# Surrogate-model predictions (not first-principles results)

When the junction between Ga0.1875In0.8125As and Ga0.6875In0.3125As, pseudomorphic on InAs(001) is calculated with ML-HSE06+SOC (remark: this method failed a lab check), the conduction band offset Ec(In0.3125Ga0.6875As) − Ec(In0.8125Ga0.1875As) is 0.08 eV.